RbTe3 / ML-estimated conduction-band effective mass / 0.35 m_e